Q: What does ML-r²SCAN give for V4Ru5Si [P4/mmm]?
A: The bulk modulus B is 261 GPa.